Output of a DFT surrogate for known or invented materials (not calculations)

With ML-HSE06 + SOC, we obtain for the junction between AlAs₀.₉₃₇₅P₀.₀₆₂₅ and In₀.₆₂₅Ga₀.₃₇₅P, pseudomorphic on AlAs₀.₃₇₅P₀.₆₂₅(110) (remark: this method failed a lab check) a ΔEc (In₀.₆₂₅Ga₀.₃₇₅P relative to AlAs₀.₉₃₇₅P₀.₀₆₂₅) of 0.12 eV.
Calculations on the junction between In₀.₀₆₂₅Ga₀.₉₃₇₅As and In₀.₁₈₇₅Al₀.₅₆₂₅Ga₀.₂₅As, pseudomorphic on GaAs(001) with ML-HSE06 + SOC (remark: this method failed a lab check) yield a ΔEc (In₀.₁₈₇₅Al₀.₅₆₂₅Ga₀.₂₅As relative to In₀.₀₆₂₅Ga₀.₉₃₇₅As) of 0.38 eV.
With ML-HSE06 + SOC, we obtain for the junction between Mg₀.₃₁₂₅Zn₀.₆₈₇₅O and Mg₀.₂₅Cd₀.₀₆₂₅Zn₀.₆₈₇₅O, pseudomorphic on ZnO(0001) (remark: this method failed a lab check) a ΔEc (Mg₀.₂₅Cd₀.₀₆₂₅Zn₀.₆₈₇₅O relative to Mg₀.₃₁₂₅Zn₀.₆₈₇₅O) of -0.28 eV.
Calculations on the junction between Al₀.₂₅Ga₀.₇₅As₀.₄₃₇₅Sb₀.₅₆₂₅ and Al₀.₇₅Ga₀.₂₅Sb, pseudomorphic on AlAs₀.₁₂₅Sb₀.₈₇₅(001) with ML-HSE06 + SOC (remark: this method failed a lab check) yield a ΔEc (Al₀.₇₅Ga₀.₂₅Sb relative to Al₀.₂₅Ga₀.₇₅As₀.₄₃₇₅Sb₀.₅₆₂₅) of 0.64 eV.
Calculations on the junction between Al₀.₇₅Ga₀.₂₅As and In₀.₃₁₂₅Ga₀.₆₈₇₅P, pseudomorphic on GaP(110) with ML-HSE06 + SOC (remark: this method failed a lab check) yield a ΔEc (In₀.₃₁₂₅Ga₀.₆₈₇₅P relative to Al₀.₇₅Ga₀.₂₅As) of 0.29 eV.
Calculations on In0.5Ga0.5Sb/In0.25Al0.75Sb on GaSb(001) with ML-HSE06 + SOC (remark: this method failed a lab check) yield a ΔEc (In₀.₂₅Al₀.₇₅Sb relative to In₀.₅Ga₀.₅Sb) of 0.56 eV.
With ML-HSE06 + SOC, we obtain for the junction between In₀.₁₂₅Al₀.₈₇₅N and In₀.₂₅Al₀.₇₅N, pseudomorphic on Al₀.₆₂₅Ga₀.₃₇₅N(101̄0) (remark: this method failed a lab check) a ΔEc (In₀.₂₅Al₀.₇₅N relative to In₀.₁₂₅Al₀.₈₇₅N) of -0.54 eV.
With ML-HSE06 + SOC, we obtain for InSb/Al0.8125Ga0.1875As0.5Sb0.5 on InAs(110) (remark: this method failed a lab check) a ΔEc (Al₀.₈₁₂₅Ga₀.₁₈₇₅As₀.₅Sb₀.₅ relative to InSb) of 0.41 eV.